Estimates, from a fitted model

compound | ML-estimated Debye temperature [kelvin]
CaBaSb: 200
CeReSi: 220
SnS<sub>3</sub>In: 220
GeAs4O7: 300
BaBiIr: 160
Ba<sub>6</sub>Rh<sub>5</sub>O<sub>15</sub> [R32, rhombohedral]: 310
TaFeS: 400
Fe<sub>0.67</sub>Co<sub>0.33</sub>: 470
TiMnCrNiGe: 420
BiK: 130
Ti<sub>5</sub>Ge<sub>4</sub> [P6<sub>3</sub>/mcm, hexagonal]: 450
LaCuGe3: 300
CrN<sub>2</sub>: 1000
Lu0.2Sc0.8MnSi: 440
Mn<sub>2.15</sub>Ir<sub>5</sub>B<sub>1.25</sub>S<sub>0.75</sub>: 280
BAu: 250
Li<sub>3</sub>Ba<sub>2</sub>SbO<sub>6</sub>: 390
Cd<sub>2</sub>Si<sub>2</sub>Sc [Fddd, orthorhombic]: 340
Sr<sub>2</sub>ScReO<sub>6</sub> [Fm-3m, cubic]: 480
PtAs: 200
Gd3Pd20As6: 230
K3Al3Sb2: 220
EuNi2Sn: 220
Ta<sub>3</sub>Sb<sub>7</sub>As<sub>2</sub>: 290
VCuS: 340
Ho<sub>2</sub>Fe<sub>3</sub>Si<sub>5</sub>: 440
AlBPt: 340
Ba₂V₂Co(SeO)₂: 260
Cd<sub>4</sub>SiGe<sub>3</sub>As<sub>8</sub>: 250
SrCaLaBiO<sub>6</sub>: 380
Re<sub>0.09</sub>Rh<sub>0.91</sub>: 450
Ho<sub>3.2</sub>RhMg<sub>1.8</sub>: 210